the magnesium zirconium titanium oxide MgZr0.08Ti0.92O3's room-temperature ML-estimated band gap E_g is 3.93 eV.

Working with the rubidium zinc sulfide Rb2Zn3S4? Remember its ML-estimated energy gap is 4.4 electron volts.

Yes — the room-temperature ML-estimated forbidden gap of Cd1 Ge2 Se12 Zn7 is 2.1 electron volts.

the lutetium calcium iron oxide Lu6CaFe2O8: ML-estimated band-gap energy = 1.1 eV